Approximate values from a learned model for possibly hypothetical materials (not calculations).

compound	symmetry	functional	remark	result
Cu₂Co₄Ga₇Si₂	No. 200	ML-r²SCAN	-	vibrational free energy (600 K) -132 meV/atom
Ni6Pd5Ge6	Cmm2	ML-r²SCAN	-	states at the Fermi level 0.358 per eV per atom
PdPt2Ga2	P3m1	ML-r²SCAN	-	interband ε2 (5 eV) 7.30
Ga₅Zn	No. 65	ML-r²SCAN	-	plasmonic quality −ε1/ε2 at 633 nm 2.77
orthorhombic Pb₂OClF(001) covered by monoclinic ZrSe₃(001)	-	ML-r²SCAN+rVV10 with HSE06 band edges	-	conduction offset (film less substrate) -1.27 eV
Y8InAl7S24	P-1	ML-r²SCAN0	-	volume 22.1 Å³/atom
Sc₂AsP	No. 166	ML-r²SCAN+rVV10	-	lowest plasmon 16.7 eV
S4H10DyN3O12	P-1	ML-r²SCAN+rVV10	4f levels left out	gap slope with pressure 39 meV/GPa
FrLiHfF6	P-31c	ML-r²SCAN shifted to the HSE06 gap	-	refractive index at 589 nm (along c) 1.44
Sn₂Ag₃RhY₃	No. 189	ML-r²SCAN	-	transverse sound speed 2.20 km/s
Ir₂ScGeAs	No. 129	ML-r²SCAN	-	width of hyperbolic range 0.000 eV
PtPdZr₄	No. 11	ML-r²SCAN	-	resistivity times mean free path along worst axis 24.3 ×10⁻¹⁶ Ω m²